Machine-learning estimates, not calculations

crystal & theory & remark & result \\
\hline
Ca(001)/Ta$_{2}$C(01$\bar{1}$2) (anti-CdI2 structure) & ML-predicted r2SCAN+rVV10 & this method has passed no lab check, and failed one on pairs that react & reversible work per unit area to separate the interface into two free surfaces 2.14 J/m^2 \\
Cmcm Pd3S(001) on R-3m PdCoO2(0001) & ML-predicted r2SCAN+rVV10 & - & work per unit area to separate the interface into two free surfaces 3.4 J/m^2 \\
hexagonal V$_{2}$AlC(0001)/orthorhombic Rb$_{2}$S$_{3}$(110) & ML-predicted r2SCAN+rVV10 & this method failed a lab check: work of separation & work per unit area to separate the interface into two free surfaces 1.89 J/m^2 \\
hexagonal NiSb(10$\bar{1}$0)/monoclinic Ta$_{6}$S(10$\bar{1}$) & ML-predicted r2SCAN+rVV10 & - & work per unit area to separate the interface into two free surfaces 2.5 J/m^2 \\
I41/amd YSi2(001) on Pnma Ru4Si3(001) & ML-predicted r2SCAN+rVV10 & - & work per unit area to separate the interface into two free surfaces 3.52 J/m^2 \\
Pmmn CuTe(001) on P4/nmm NaMgAs(001) & ML-predicted r2SCAN+rVV10 & this method failed a lab check: work of separation & work per unit area to separate the interface into two free surfaces 0.35 J/m^2 \\
orthorhombic ScSi(010)/trigonal Ag$_{2}$F(10$\bar{1}$0) & ML-predicted r2SCAN+rVV10 & - & work per unit area to separate the interface into two free surfaces 2.65 J/m^2 \\
P6/mmm HfB2(10-11) on Fd-3m LuRh2(111) & ML-predicted r2SCAN+rVV10 & - & work per unit area to separate the interface into two free surfaces 4.51 J/m^2 \\
tetragonal TaAs(103)/trigonal Nd$_{2}$O$_{2}$Se(0001) & ML-predicted r2SCAN+rVV10 & this method failed a lab check: work of separation & work per unit area to separate the interface into two free surfaces 1.06 J/m^2 \\
I4/mmm TiGa3(101) on I4/mcm Mo5Si3(110) & ML-predicted r2SCAN+rVV10 & - & work per unit area to separate the interface into two free surfaces 3.71 J/m^2 \\
rhombohedral LaCuO$_{3}$(01$\bar{1}$2)/rutile IrO$_{2}$(100) & ML-predicted r2SCAN+rVV10 & - & work per unit area to separate the interface into two free surfaces 2.47 J/m^2 \\
Pm-3m Ti3AlC(100) on Pm-3n Nb3Au(100) & ML-predicted r2SCAN+rVV10 & - & work per unit area to separate the interface into two free surfaces 3.85 J/m^2 \\
Fm-3m TiN(100) on P-6m2 TaN(10-10) & ML-predicted r2SCAN+rVV10 & - & work per unit area to separate the interface into two free surfaces 3.39 J/m^2 \\
orthorhombic NiGe(001)/hexagonal MoC(10$\bar{1}$0) & ML-predicted r2SCAN+rVV10 & - & work per unit area to separate the interface into two free surfaces 2.98 J/m^2 \\
fcc Ni(111)/orthorhombic Ca$_{2}$Ge(001) & ML-predicted r2SCAN+rVV10 & this method failed a lab check: work of separation & work per unit area to separate the interface into two free surfaces 2.19 J/m^2 \\
tetragonal Hf$_{3}$Te$_{2}$(001)/cubic Mo$_{3}$Si(100) & ML-predicted r2SCAN+rVV10 & - & work per unit area to separate the interface into two free surfaces 1.29 J/m^2 \\
orthorhombic FeAl$_{6}$(001)/monoclinic In$_{2}$Ge$_{2}$O$_{7}$(010) & ML-predicted r2SCAN+rVV10 & this method failed a lab check: work of separation & work per unit area to separate the interface into two free surfaces 2.53 J/m^2 \\
hexagonal Be(0001)/rhombohedral B$_{6}$As(10$\bar{1}$1) & ML-predicted r2SCAN+rVV10 & this method failed a lab check: work of separation & work per unit area to separate the interface into two free surfaces 2.1 J/m^2 \\
P4/nmm CuMnAs(001) on Fm-3m HfC(100) & ML-predicted r2SCAN+rVV10 & - & work per unit area to separate the interface into two free surfaces 2.52 J/m^2 \\
layered LiNbO$_{2}$(0001)/trigonal Er$_{2}$O$_{2}$Se(0001) & ML-predicted r2SCAN+rVV10 & - & work per unit area to separate the interface into two free surfaces 0.87 J/m^2 \\
tetragonal Hf$_{5}$Te$_{4}$(110)/cubic NaBr(100) & ML-predicted r2SCAN+rVV10 & this method failed a lab check: work of separation & work per unit area to separate the interface into two free surfaces 0.34 J/m^2 \\
hexagonal Zr$_{5}$Al$_{3}$C(0001)/trigonal Ge$_{2}$As$_{2}$Te$_{5}$(0001) & ML-predicted r2SCAN+rVV10 & this method failed a lab check: work of separation & work per unit area to separate the interface into two free surfaces 2.37 J/m^2 \\
WC-type ZrTe(10$\bar{1}$0)/rhombohedral Ba$_{2}$BiSbO$_{6}$(11$\bar{2}$0) & ML-predicted r2SCAN+rVV10 & this method failed a lab check: work of separation & work per unit area to separate the interface into two free surfaces 0.43 J/m^2 \\
CsCl-type NdZn(110)/orthorhombic In$_{4}$Te$_{3}$(010) & ML-predicted r2SCAN+rVV10 & this method failed a lab check: work of separation & work per unit area to separate the interface into two free surfaces 1.07 J/m^2 \\
Cd(0001)/Zr-terminated SrZrO$_{3}$(010) (orthorhombic perovskite structure) & ML-predicted r2SCAN+rVV10 & this method failed a lab check: a work of adhesion's change between two substrates & reversible work per unit area to separate the interface into two free surfaces 0.7 J/m^2 \\
Pm-3m VRh3(100) on Pm-3m Rb3AuO(100) & ML-predicted r2SCAN+rVV10 & this method failed a lab check: work of separation & work per unit area to separate the interface into two free surfaces 1.22 J/m^2 \\
cubic BAs(110)/cubic ScF$_{3}$(110) & ML-predicted r2SCAN+rVV10 & - & work per unit area to separate the interface into two free surfaces 0.84 J/m^2 \\
AlB2-type YSi$_{2}$(10$\bar{1}$1)/orthorhombic Sr$_{2}$Si(001) & ML-predicted r2SCAN+rVV10 & this method failed a lab check: work of separation & work per unit area to separate the interface into two free surfaces 1.16 J/m^2 \\
cubic Fe(110)/hexagonal Nb$_{3}$S$_{4}$(11$\bar{2}$0) & ML-predicted r2SCAN+rVV10 & - & work per unit area to separate the interface into two free surfaces 2.07 J/m^2 \\
Pm-3m PdCu3(110) on Pm-3m SrMg(100) & ML-predicted r2SCAN+rVV10 & - & work per unit area to separate the interface into two free surfaces 2.89 J/m^2 \\
tetragonal FePd(101)/cubic LaPd$_{3}$(110) & ML-predicted r2SCAN+rVV10 & - & work per unit area to separate the interface into two free surfaces 2.97 J/m^2 \\
fcc Th(110)/orthorhombic BaPbO$_{3}$(121) & ML-predicted r2SCAN+rVV10 & this method failed a lab check: work of separation & work per unit area to separate the interface into two free surfaces 5.95 J/m^2 \\